formula  theory  remark  n-SBH [eV]
monolayer GaTe on Ag(110)  ML-r2SCAN+rVV10 with HSE06 band edges  this method failed a lab check  0.39
MoS2 monolayer supported on Co(0001)  ML-r2SCAN+rVV10 with HSE06 band edges  this method failed a lab check  0.68
GaTe monolayer supported on Bi(0001)  ML-r2SCAN+rVV10 with HSE06 band edges  this method failed a lab check  0.44
GaTe monolayer supported on VN(100)  ML-r2SCAN+rVV10 with HSE06 band edges  this method failed a lab check  0.41
BiOBr monolayer supported on Cd(10-10)  ML-r2SCAN+rVV10 with HSE06 band edges  this method failed a lab check  -0.39
GeSe monolayer supported on Pd(110)  ML-r2SCAN+rVV10 with HSE06 band edges  this method failed a lab check  1.00
monolayer PtS2 on Mo(111)  ML-r2SCAN+rVV10 with HSE06 band edges  this method failed a lab check  1.74
ZrSe2 monolayer supported on TiSe2  ML-r2SCAN+rVV10 with HSE06 band edges  this method failed a lab check  0.54
ZrSe2 monolayer supported on As(0001)  ML-r2SCAN+rVV10 with HSE06 band edges  this method failed a lab check  0.23
monolayer Sb2Te3 on NbC(100)  ML-r2SCAN+rVV10 with HSE06 band edges  this method failed a lab check  -0.37
PdSe2 monolayer supported on Rh(100)  ML-r2SCAN+rVV10 with HSE06 band edges  this method failed a lab check  0.97
BiOBr monolayer supported on Sn(101)  ML-r2SCAN+rVV10 with HSE06 band edges  this method failed a lab check  -0.35
α-In2Se3 monolayer (tetrahedral In down) supported on ZrC(100)  ML-r2SCAN+rVV10 with HSE06 band edges  this method failed a lab check  0.19
monolayer h-BN on TiC(100)  ML-r2SCAN+rVV10 with HSE06 band edges  this method failed a lab check  3.08
monolayer PbI2 on In(001)  ML-r2SCAN+rVV10 with HSE06 band edges  this method failed a lab check  -0.20
BiOI monolayer supported on NbC(100)  ML-r2SCAN+rVV10 with HSE06 band edges  this method failed a lab check  -0.58